Rough figures, taken from calculations and perturbed at random.

Method: approximate HSE06 hybrid DFT; property: energy of partitioning from GaN into In₀.₂₅Ga₀.₇₅N; structure: sulfur occupying the nitrogen site at the boundary between the In₀.₂₅Ga₀.₇₅N layer and the underlying GaN(0001) (2.85×10¹⁴ cm⁻²); value: -0.38 eV.
The predicted energy of partitioning from GaAs into Al₀.₂₅Ga₀.₇₅As for substitutional Sc on the Al or Ga site at the Al₀.₂₅Ga₀.₇₅As/GaAs(001) heterointerface (1.56×10¹⁴ cm⁻²), using approximate HSE06 hybrid DFT, is about -0.1 eV.
In this work, the energy of partitioning from In₀.₅Ga₀.₅As into In₀.₅Al₀.₅As for interstitial H at the In₀.₅Al₀.₅As/In₀.₅Ga₀.₅As(001) interface (1.44×10¹⁴ cm⁻²) at the approximate r2SCAN meta-GGA level is about 0.3 eV.
System: N substituting for Ge or Si at the Si₀.₅Ge₀.₅/Si(001) heterointerface (1.69×10¹⁴ cm⁻²) (remark: another sort of site lies lower; the alloy is an ordered stand-in); functional: approximate r2SCAN meta-GGA; transfer energy from bulk Si to bulk Si₀.₅Ge₀.₅: about -0.01 eV.
